Machine-learning estimates, not calculations

zinc-blende GaAs [F-43m], tellurium on the arsenic site adjacent to germanium on the gallium site | estimated HSE06 hybrid DFT (remark: shallow levels aren't counted) | transition level ε(2+/0) measured from the VBM 1.16 eV
alpha-quartz SiO2, interstitial carbon adjacent to zirconium on the silicon site | surrogate HSE06 hybrid DFT (remark: shallow levels aren't counted) | transition level ε(0/1-) measured from the VBM 5.23 eV
o-HfO2 [Pca21], lutetium on the hafnium site adjacent to lanthanum on the hafnium site | surrogate HSE06 hybrid DFT (remark: shallow levels aren't counted) | transition level ε(1+/0) measured from the VBM 0.65 eV
cubic GaP, iron on the gallium site adjacent to aluminum on the gallium site | ML-HSE06 hybrid DFT (remark: shallow levels aren't counted) | transition level ε(0/1-) measured from the VBM 0.84 eV
c-Si, substitutional zinc atom adjacent to a substitutional indium atom | estimated HSE06 hybrid DFT (remark: shallow levels aren't counted) | transition level ε(1+/0) measured from the VBM 0.01 eV
HfZrO4 [Pc], tantalum on the hafnium site adjacent to boron on the zirconium site, alloy with ordered site occupancy | ML-HSE06 hybrid DFT (remark: shallow levels aren't counted) | transition level ε(2+/1+) measured from the VBM 0.63 eV
beta-Si3N4 [P63/m], tantalum on the silicon site adjacent to scandium on the silicon site | surrogate HSE06 hybrid DFT (remark: shallow levels aren't counted) | transition level ε(1+/0) measured from the VBM 0.12 eV
3C-SiC [F-43m], interstitial fluorine adjacent to indium on the carbon site | surrogate HSE06 hybrid DFT (remark: shallow levels aren't counted) | transition level ε(1-/2-) measured from the VBM 2.14 eV
alpha-GaN, gallium interstitial adjacent to fluorine on the nitrogen site | estimated HSE06 hybrid DFT (remark: shallow levels aren't counted) | transition level ε(0/1-) measured from the VBM 3.1 eV
diamond-cubic Ge, interstitial oxygen adjacent to a substitutional rhenium atom | estimated HSE06 hybrid DFT (remark: shallow levels aren't counted) | transition level ε(1+/0) measured from the VBM 0.72 eV
cubic InP [F-43m], vacancy on the indium sublattice adjacent to chlorine on the phosphorus site | estimated HSE06 hybrid DFT (remark: shallow levels aren't counted) | transition level ε(1+/0) measured from the VBM 0.23 eV
cubic diamond (C), substitutional nitrogen atom adjacent to a substitutional bismuth atom | ML-HSE06 hybrid DFT (remark: shallow levels aren't counted) | transition level ε(0/1-) measured from the VBM 4.69 eV
α-Al2O3 [R-3c], Sb on Al's site next to interstitial O | ML-predicted HSE06 hybrid DFT (remark: shallow levels aren't counted) | transition level ε(3+/2+) measured from the VBM 0.37 eV
A-La2O3, interstitial nitrogen adjacent to tin on the lanthanum site | surrogate HSE06 hybrid DFT (remark: shallow levels aren't counted) | transition level ε(4+/3+) measured from the VBM 1.38 eV
beta-Ga2O3, zinc on the gallium site adjacent to molybdenum on the gallium site | ML-HSE06 hybrid DFT (remark: shallow levels aren't counted) | transition level ε(1+/0) measured from the VBM 2.48 eV
alpha-quartz GeO2, interstitial vanadium adjacent to interstitial copper | ML-HSE06 hybrid DFT (remark: shallow levels aren't counted) | transition level ε(2+/1+) measured from the VBM 3.02 eV
anatase (TiO2), interstitial nitrogen adjacent to interstitial copper | ML-HSE06 hybrid DFT (remark: shallow levels aren't counted) | transition level ε(1+/0) measured from the VBM 2.38 eV
wurtzite ZnO, interstitial nickel adjacent to barium on the zinc site | estimated HSE06 hybrid DFT (remark: shallow levels aren't counted) | transition level ε(1+/0) measured from the VBM 2.25 eV
c-In2O3, beryllium on the indium site adjacent to aluminum on the indium site | ML-predicted HSE06 hybrid DFT (remark: shallow levels aren't counted) | transition level ε(1+/0) measured from the VBM 0.99 eV
wurtzite AlN, aluminum interstitial adjacent to germanium on the aluminum site | ML-predicted HSE06 hybrid DFT (remark: shallow levels aren't counted) | transition level ε(4+/2+) measured from the VBM 2.25 eV
fluorite CaF2, zinc on the calcium site adjacent to tellurium on the fluorine site | ML-HSE06 hybrid DFT (remark: shallow levels aren't counted) | transition level ε(6+/5+) measured from the VBM 0.13 eV
BN [F-43m], Mg on B's site next to interstitial Cu | estimated HSE06 hybrid DFT (remark: shallow levels aren't counted) | transition level ε(1+/0) measured from the VBM 2.06 eV
2H-WSe2 [P63/mmc], tantalum on the tungsten site adjacent to niobium on the tungsten site | ML-HSE06 hybrid DFT (remark: shallow levels aren't counted) | transition level ε(1-/2-) measured from the VBM 0.4 eV
zircon-type ZrSiO4, sodium on the silicon site adjacent to chlorine on the oxygen site | ML-estimated HSE06 hybrid DFT (remark: shallow levels aren't counted) | transition level ε(3+/2+) measured from the VBM 0.24 eV
cubic ZnSe, interstitial chromium adjacent to gallium on the zinc site | ML-estimated HSE06 hybrid DFT (remark: shallow levels aren't counted) | transition level ε(1+/0) measured from the VBM 2.31 eV
HfSiO4 [I41/amd], vacancy on the hafnium sublattice adjacent to aluminum on the silicon site | ML-HSE06 hybrid DFT (remark: shallow levels aren't counted) | transition level ε(3-/4-) measured from the VBM 2.6 eV
InGaZnO4 [P2/m], oxygen interstitial adjacent to barium on the zinc site, alloy with ordered site occupancy | ML-estimated HSE06 hybrid DFT (remark: shallow levels aren't counted) | transition level ε(2+/1+) measured from the VBM 0.4 eV